Output of a DFT surrogate for known or invented materials

According to ML-HSE06, Sr2MnAu3Sb4 in P-4m2 has a predicted E_g of 0.00 eV.
At the ML-HSE06 level, orthorhombic Cs₃Pb₄Br₆Cl₆ in C222₁ shows a predicted E_g of 0.00 eV.
According to ML-HSE06, rhombohedral CsSiO₃·H₂O in R3̄ has a predicted E_g of 6.11 eV.
At the ML-HSE06 level, rhombohedral MgZnP₂H₆ in R3̄m shows a predicted E_g of 3.59 eV.
At the ML-HSE06 level, orthorhombic BaS₂F in C222₁ shows a predicted E_g of 2.32 eV.
At the ML-HSE06 level, cubic SrGdFeHfO₆ in F4̄3m shows a predicted E_g of 3.83 eV.
At the ML-HSE06 level, triclinic BaCa₂V₂ZnBi₂O₁₂ in P1̄ shows a predicted E_g of 4.38 eV.
At the ML-HSE06 level, CaNi3S4 in Pm-3n shows a predicted E_g of 0.09 eV.
According to ML-HSE06, monoclinic InBSeSO₉ in C2 has a predicted E_g of 4.99 eV.
At the ML-HSE06 level, monoclinic RbK₂GdTa₂O₈ in Pm shows a predicted E_g of 4.46 eV.
At the ML-HSE06 level, tetragonal BiCoGeO₄ in P4₁22 shows a predicted E_g of 2.50 eV.
According to ML-HSE06, LiCrGa2NiGe2Se10 in C2/c has a predicted E_g of 1.38 eV.
According to ML-HSE06, monoclinic K₃Rb₆LaTe₂O₁₀ in C2 has a predicted E_g of 3.23 eV.
According to ML-HSE06, trigonal Rb₂CaFeH₆ in P3̄m1 has a predicted E_g of 3.60 eV.
At the ML-GW (G₀W₀@r2SCAN) level, monoclinic CsSbP₂S₇ in Pc shows a predicted E_g of 3.85 eV.
At the ML-HSE06 level, orthorhombic Yb₂CrPuO₈ in Cmmm shows a predicted E_g of 1.78 eV.
According to ML-HSE06, cubic Hf₃MgV₃N₅ in Im3̄m has a predicted E_g of 0.00 eV.
At the ML-HSE06 level, trigonal Na₃TcO₅ in P3₁21 shows a predicted E_g of 3.14 eV.
According to ML-HSE06, rhombohedral Fe₅Co₄Si in R3̄m has a predicted E_g of 0.00 eV.
At the ML-HSE06 level, Ta2SbO5 in Cmcm shows a predicted E_g of 0.00 eV.
According to ML-HSE06, orthorhombic Nd₆N₃S₄Cl in Pnma (remark: 4f levels left out) has a predicted E_g of 2.07 eV.
At the ML-HSE06 level, monoclinic CaAsS₃ in C2/m shows a predicted E_g of 2.98 eV.
According to ML-HSE06, rhombohedral Cr₂GaBiTe₃O₃ in R3̄m has a predicted E_g of 0.00 eV.
At the ML-HSE06 level, monoclinic Hg₃Cd₅Sb₄Br₄ in P2/m shows a predicted E_g of 1.24 eV.
At the ML-HSE06 level, monoclinic Zr₄BN in C2/m shows a predicted E_g of 0.00 eV.
At the ML-HSE06 level, hexagonal BiTe in P6/mmm shows a predicted E_g of 0.00 eV.
At the ML-HSEsol level, Zn2Bi2Se5 in Cc shows a predicted E_g of 1.47 eV.
At the ML-HSE06 level, tetragonal MnZn₂AsO₈ in I4/mmm shows a predicted E_g of 0.05 eV.
At the ML-HSE06 level, trigonal CeMgTeO₆ in P3̄1c shows a predicted E_g of 3.45 eV.
According to ML-G0W0 with spin-orbit coupling, Zn3InGa2Te2As3Se in P-1 has a predicted E_g of 1.38 eV.
At the ML-HSE06 level, rhombohedral Tl₄Ca₄Si₂S₅ in R3̄m shows a predicted E_g of 0.49 eV.
At the ML-HSE06 level, orthorhombic Cs₂CaGeI₆ in Pccm shows a predicted E_g of 3.42 eV.